Estimated by a model fitted to DFT

We ran estimated HSE on a potassium atom occupying a hafnium lattice site next to a sulfur atom occupying an oxygen lattice site (K(Hf)–S(O)) in ferroelectric orthorhombic HfO₂ and found that its binding energy (positive if they attract) (K_Hf(-3) + S_O(0) → K_Hf–S_O(-3)) is 0.6 eV.

When a barium atom occupying an aluminum lattice site next to interstitial fluorine (Ba(Al)–Fᵢ) in alpha-Al₂O₃ (space group R3̄c) is calculated with estimated HSE, the binding energy (positive if they attract) (Ba_Al(+1) + F_i(0) → Ba_Al–F_i(+1)) is 1.34 eV.

We ran ML-HSE on a sodium atom occupying a gallium lattice site next to interstitial iron (Na(Ga)–Feᵢ) in As1 Ga1 and found that its binding energy (positive if they attract) (between neutral defects) is 1.55 eV.

When Sn on Si's site next to interstitial Cr in 4H-SiC (space group P63mc) is calculated with ML-estimated HSE, the binding energy (positive if they attract) (Sn_Si(0) + Cr_i(+1) → Sn_Si–Cr_i(+1)) is 0.05 eV.

When Hf on In's site next to I on P's site in zinc-blende InP (space group F-43m) is calculated with ML-predicted HSE, the binding energy (positive if they attract) (Hf_In(+1) + I_P(+2) → Hf_In–I_P(+3)) is -0.7 eV.

When an iron atom occupying a zirconium lattice site next to a nitrogen atom occupying an oxygen lattice site (Fe(Zr)–N(O)) in Hf1 O4 Zr1 (space group Pc) (chemically ordered alloy) is calculated with surrogate HSE, the binding energy (positive if they attract) (Fe_Zr(-1) + N_O(+1) → Fe_Zr–N_O(0)) is 0.84 eV.

We ran surrogate HSE on interstitial Mn next to interstitial vanadium (V, which isn't a vacancy) in diamond cubic Si (space group Fd-3m) and found that its binding energy (positive if they attract) (Mn_i(0) + vanadium_i(+1) → Mn_i–vanadium_i(+1)) is 1.11 eV.

When As on Ga's site next to interstitial F in CuAu-I ordered InGaAs2 (space group P-4m2) (an ordered alloy) is calculated with ML-HSE, the binding energy (positive if they attract) (between neutral defects) is 1.11 eV.